Ge2MoO5 (space group C2/m), neutral O vacancy, O-rich by ML-r2SCAN meta-GGA -> formation enthalpy 3.8 eV
CaB4O7 (space group Pmn21), neutral B vacancy, B-rich by ML-r2SCAN meta-GGA -> formation enthalpy 9.7 eV
YBi2B3O9 (space group P-3c1, #165), neutral O vacancy, O-rich by ML-r2SCAN meta-GGA -> formation enthalpy 5.4 eV
ZnGa3U2 (space group P4/mmm, #123), neutral Ga vacancy, Ga-rich by ML-r2SCAN meta-GGA -> formation enthalpy 1.7 eV
Mg2SiGeP4 (space group I-42d, #122), neutral P vacancy, P-rich by ML-r2SCAN meta-GGA -> formation enthalpy 2.8 eV
Sc2PtGa3 (space group P3m1), neutral Ga vacancy, Ga-rich by ML-r2SCAN meta-GGA -> formation enthalpy 1.9 eV
Cu3PtLa2 (space group R-3m, #166), neutral La vacancy, La-rich by ML-r2SCAN meta-GGA -> formation enthalpy 1.1 eV
Mo2CdBeO8 (space group P21, #4), neutral Cd vacancy, Cd-rich by ML-r2SCAN meta-GGA -> formation enthalpy 6.9 eV
Sr2SiO4 (space group Pnma, #62), neutral Sr vacancy, Sr-rich by ML-r2SCAN meta-GGA -> formation enthalpy 10.0 eV
ZnCu2GeTe3S (space group Cm, #8), neutral Cu vacancy, Cu-rich by ML-r2SCAN+rVV10 -> formation enthalpy 0.1 eV
TiNb4TePd2 (space group Cmmm, #65), neutral Pd vacancy, Pd-rich by ML-r2SCAN meta-GGA -> formation enthalpy 2.3 eV
RbB4CN3 (space group P63/mmc), neutral N vacancy, N-rich by ML-r2SCAN meta-GGA -> formation enthalpy 7.5 eV